Output of a DFT surrogate for materials that may not exist (not calculations):

| Crystal | Symmetry | Method | Maximum plasma energy ħω_p [eV] |
|---|---|---|---|
| Ag2InPdSr | No. 44 | ML-r2SCAN | 5.89 |
| GaIn2IrSr | No. 123 | ML-r2SCAN | 2.90 |
| MgCaGa3 | Cmcm | ML-r2SCAN | 5.54 |
| Al2AuNi3 | No. 123 | ML-r2SCAN | 6.13 |
| LaNiRhSi2 | No. 119 | ML-r2SCAN | 4.84 |
| CoRuSc | No. 91 | ML-r2SCAN | 3.49 |
| CrFe2Pt4 | No. 12 | ML-r2SCAN | 4.30 |
| Cu2MgZr3 | No. 123 | ML-r2SCAN | 3.24 |
| CaGa3Ru2 | No. 191 | ML-r2SCAN | 4.72 |
| Ag6Au2Cu2Ga4Sr | No. 136 | ML-r2SCAN | 5.71 |
| Co16GeRu47 | No. 8 | ML-r2SCAN | 3.56 |
| AuPdY2Zn4 | No. 38 | ML-r2SCAN | 4.97 |